Neural-network predictions for possibly hypothetical materials (not calculations)

With ML-r2SCAN meta-GGA, we obtain for CsEuO2 [Pnma, #62] (remark: without LO-TO splitting) a highest zone-center phonon frequency of 500 cm⁻¹. Calculations on the (210) BaZn4Ir4 surface [P4_2/nmc, #137] with ML-r2SCAN meta-GGA yield a work function of 3.69 eV.